Machine-learning estimates for known or invented materials (not first-principles results).

## a-La₀.₄₄Si₀.₄₂Al₀.₁₄OxNy (N/(N+O) = 0.2)
an ML model of a learned potential results
mass density: 4.59 g/cm³

## Ca2Co3O8 (P-1), (001) surface, from the bulk band edges
ML-r²SCAN+U results
ionisation energy: 3.54 eV

## Ni(100) contact to 1L ZrS₂
ML-r²SCAN+rVV10 with HSE06 band edges results
remark: this method failed a lab check
n-SBH: 0.54 eV

## a-As₁₄Sb₃₁Se₅₅
ML-r²SCAN+D3 results
remark: a learned potential made the glass
ΔE_form: -0.12 eV/atom

## Cu(111) contact to 1L ZrS₃
ML-r²SCAN+rVV10 with HSE06 band edges results
remark: this method failed a lab check
n-SBH: 0.15 eV

## Y₂TmPt₂ (Immm, No. 71)
ML-DFT (r2SCAN) results
intrinsic resistivity at 300 K: 61 μΩ-cm

## hexagonal Ti(101̄1)/cubic Li₂Se(111) interface
ML-r²SCAN+rVV10 results
remark: this method failed a lab check
interface separation energy: 0.91 J/m^2

## Y₆RuSn₂ (P6̄2m, No. 189)
ML-DFT (r2SCAN) results
bulk modulus K: 63 GPa

## a-Ge₂₀Se₁₁Si₈Te₆₁
an ML model of a learned potential results
mass density: 4.89 g/cm³

## ScCuS₂ (Pnma, No. 62), temperature: 300
ML-r²SCAN+rVV10 results
isotropic average of the lattice thermal conductivity tensor at 300 K without isotopic disorder (phonon Boltzmann equation, r2SCAN meta-GGA): 2.44 W/m·K

## Sc(0001) on top of MoSi-terminated Mo₅Si₃(110) (W5Si3 type)
ML-r²SCAN+rVV10 results
remark: this method failed a lab check
work of interfacial separation per unit area: 3.90 J/m^2

## Rb₂NaInBr₆ (Fm3̄m, No. 225)
ML-r²SCAN+rVV10 results
electron effective mass m*: 0.38 m_0

## ZnO(0001̄)–Ti₅Si₃ interface
ML-DFT (r2SCAN) results
interface energy: -2.13 J/m^2

## Sc₂ZnNiAg₂F₁₂ (P1, No. 1)
ML-r²SCAN+U and HSE06 results
total (electronic + ionic) dielectric constant: 7.5

## YSc₅Ga₃ (P6₃/mcm, No. 193)
ML-DFT (r2SCAN) results
intraband plasma frequency: 2.19 eV

## Ag₃B₇O₁₃Cl (F4̄3c, No. 219)
ML-DFT (r2SCAN) results
estimated band-gap energy: 0.36 eV

## HfSnMoTe6 (Pm)
ML-hybrid DFT (HSE06) results
estimated band-gap energy: 0.00 eV

## junction between In₀.₁₂₅Al₀.₆₈₇₅Ga₀.₁₈₇₅N and Zn₀.₇₅Cd₀.₂₅O, coherently strained to (0001)-oriented In₀.₃₇₅Ga₀.₆₂₅N
ML-HSE06 with spin–orbit coupling results
remark: this method failed a lab check
valence-band offset (In₀.₁₂₅Al₀.₆₈₇₅Ga₀.₁₈₇₅N minus Cd₀.₂₅Zn₀.₇₅O): -0.25 eV

## Pa-3 PtP2(100) on P63mc AlN(10-10)
ML-r²SCAN+rVV10 with HSE06 band edges results
valence-band offset (PtP₂ minus AlN): 2.40 eV

## Y₃FeO₆ (Cmc2₁, No. 36)
ML-HSE06, on the structure from r²SCAN+rVV10 results
high-frequency relative permittivity: 3.97

## Lu4RuB13 (P4/mnc)
ML-DFT (r2SCAN) results
intraband plasma frequency: 2.31 eV

## C₁₇H₁₃Cl₂NO₄ (P1̄, No. 2)
ML-r²SCAN+rVV10 results
effective mass of a hole (m*_h): 9.9 m_0

## a-Y₂O₃-HfO₂-Al₂O₃ (36.4 mol% Y₂O₃ and 6.4 mol% Al₂O₃, balance HfO₂)
ML-r²SCAN+rVV10 results
remark: a learned potential made the glass
per-atom formation energy: -3.76 eV/atom

## AgScS₂ (P321, No. 150)
ML-DFT (r2SCAN) results
estimated band-gap energy: 1.47 eV

## a-Si₅₃Ti₄₇ (2.637 g/cm3)
ML-r²SCAN+rVV10 results
remark: a learned potential made the glass
per-atom formation energy: -0.22 eV/atom

## BeZn₂S₃ (Cc, No. 9), sulfur on the beryllium site
ML-hybrid DFT (HSE06) results
remark: further charges may be stable
charge-state transition level (1+/0) referenced to the VBM: 0.92 eV

## MgS (R3m, No. 160), phosphorus incorporated on the sulfur sublattice
ML-r²SCAN with HSE06 band edges results
remark: further charges may be stable
charge-state transition level (0/1−) referenced to the VBM: 2.03 eV

## CsYAs2Se3S4 (C2)
ML-r²SCAN+rVV10 results
effective mass of a hole (m*_h): 1.58 m_0

## GdV₃O₉ (P2₁/m, No. 11), (310)-oriented surface
ML-r²SCAN+rVV10 results
ionisation energy: 7.74 eV

## Cd3MoN4 (I-42m), (100) surface, from the bulk band edges
ML-hybrid DFT (HSE06) results
ionisation energy: 5.61 eV

## AlN(0001̄)–ZrMo₂ interface
ML-DFT (r2SCAN) results
interface energy: 1.65 J/m^2

## In₂TeSe₂ (I4₁md, No. 109)
ML-r²SCANh results
remark: without LO-TO splitting
ω_max(Γ): 238 cm⁻¹